At the ML-r²SCAN level, orthorhombic TaRb<sub>2</sub>Si<sub>6</sub> (C222) shows a formation energy of -0.02 eV per atom.
According to ML-r2SCAN+rVV10, C6H12O2 (P-1) has a formation energy of -0.33 eV per atom.
At the ML-r²SCAN level, tetragonal Ba<sub>3</sub>TiO<sub>5</sub> (P4/mmm) shows a formation energy of -3.17 eV per atom.
At the ML-r²SCAN level, monoclinic HfTi<sub>2</sub>N<sub>3</sub> (C2/m) shows a formation energy of -1.91 eV per atom.
According to ML-r²SCAN, orthorhombic Mn<sub>3</sub>Nb<sub>4</sub>Co<sub>3</sub>Si<sub>3</sub>Sn<sub>3</sub> (Cmcm) has a formation energy of -0.32 eV per atom.
At the ML-r2SCAN+rVV10 level, monoclinic Cr<sub>2</sub>ZrSe<sub>6</sub> (C2/m) shows a formation energy of -0.92 eV per atom.
According to ML-r²SCAN, hexagonal Zr<sub>5</sub>ZnGe<sub>3</sub> (P6<sub>3</sub>/mcm) has a formation energy of -0.76 eV per atom.
According to ML-r²SCAN, Lu9MgZr8In12Cu12 (P1) has a formation energy of -0.39 eV per atom.